Neural-network predictions for real and hypothetical materials (not simulated directly).

crystal  symmetry  functional  remark  result
CaK2Se4Zr  P-1, No. 2  ML-r2SCAN+rVV10  -  electron band mass 0.8 mₑ
B2MoO6  P21, No. 4  ML-r2SCAN+U  -  electron band mass 4 mₑ
a-As44Ge44Te12  -  ML-r2SCAN+D3  a learned potential made the glass  predicted bandgap without tail states 1.2 eV
Ru (0001)/MgGa2O4 (001) interface  -  ML-r2SCAN+rVV10 with HSE06 band edges  -  Schottky barrier height for electrons 1.6 eV
La2LiPt4Si3  P-4m2, No. 115  ML-r²SCAN  -  compression modulus 132 GPa
a-Ge16Sb60Se24  -  ML-r2SCAN+rVV10  a learned potential made the glass  ΔEf 0.0 eV atom⁻¹
Ag8BiGa7S8Se8(1 1 -1) surface  P1, No. 1  ML-r²SCAN  -  surface formation energy 0.3 J/m2
Rh2P/BAs (001) metal-semiconductor junction  -  ML-r²SCAN  -  interfacial energy σ 1.0 J/m2